Machine-learning estimates, not calculations

estimated HSE06 run on silicon (Si), defect pair of a molybdenum substitutional and a gold substitutional (Mo_Si–Au_Si) finished: binding energy (positive if they attract) (Au_Si(-1) + Mo_Si(0) → Au_Si–Mo_Si(-1)) = 1.52 eV
ML-estimated HSE06 run on cadmium telluride (CdTe), defect pair of zirconium on the cadmium site and copper on the cadmium site (Zr_Cd–Cu_Cd) finished: binding energy (positive if they attract) (Cu_Cd(-1) + Zr_Cd(+2) → Cu_Cd–Zr_Cd(+1)) = 0.58 eV
surrogate r2SCAN run on TiO2 (I41/amd), Bi migration by the interstitial mechanism, anatase, charge +5 finished: migration barrier = 2.14 eV
ML-HSE06 run on 3C-SiC (F-43m), Au on C's site next to interstitial Ni (remark: shallow levels aren't counted) finished: transition level above valence band (-1/-2) = 2.09 eV
estimated HSE06 run on monoclinic hafnium oxide (P2_1/c), defect pair of an oxygen self-interstitial and an interstitial lithium atom (O_i–Li_i) finished: binding energy (positive if they attract) (between neutral defects) = 3.19 eV
ML-estimated HSE06 run on gallium nitride (GaN), defect pair of molybdenum on the gallium site and barium on the gallium site (Mo_Ga–Ba_Ga) (remark: shallow levels aren't counted) finished: transition level above valence band (+3/+2) = 0.03 eV
surrogate HSE06 run on C (Fd-3m), interstitial F next to interstitial Mn finished: binding energy (positive if they attract) (between neutral defects) = 6.02 eV
ML-estimated HSE06 run on hexagonal La2O3 (P-3m1), Zn on La's site next to a vacancy of La finished: binding energy (positive if they attract) (Zn_La(-1) + v_La(0) → Zn_La–v_La(-1)) = 0.67 eV